ordered Ba₀.₅Ca₀.₅Fe₈As₂₄ (#200)
functional: ML-DFT (r2SCAN)
resistivity times mean free path: 105 ×10⁻¹⁶ Ω m²

ReCs₂F₅Cl (#107)
functional: ML-r2SCAN+rVV10
estimated band gap with spin-orbit coupling: 2.4 eV

LuRhO₃ perovskite
functional: ML-DFT (r2SCAN)
strongest infrared line's intensity: 550 km/mol

Ag₂La₂O₂TeS (#99)
functional: ML-hybrid DFT (HSE06)
birefringence: 0.09

RhIn₂ZnY₂ (#2)
functional: ML-r2SCAN+rVV10
mean sound speed: 2.5 km/s

GaRh₁₂Ce₄ (#229)
functional: ML-DFT (r2SCAN)
interband ε2 (0.5 eV): 77

Al₄Fe₂Sc (#216), (210)-oriented surface
functional: ML-DFT (r2SCAN)
tensile surface stress averaged over directions: 1.2 N/m

PdCrHf₂ (#123)
functional: ML-DFT (r2SCAN)
remark: probably metallic, and in good metals electrons carry most of the heat
minimum lattice thermal conductivity: 0.70 W/(m K)

La6OsF10 (P-1)
functional: ML-r2SCAN+rVV10
minimum lattice thermal conductivity: 0.60 W/(m K)

Al₄RhLaGe₂ (#123)
functional: ML-DFT (r2SCAN)
interband ε2 (0.5 eV): 41

Y₄AsTe₂Co (#5)
functional: ML-r2SCAN+rVV10
reflectance (dip in reflectance): 31 %

ordered Cd₀.₅Zn₀.₅Se₀.₅S₀.₅ (#33)
functional: ML-DFT (r2SCAN)
transverse sound speed: 2.1 km/s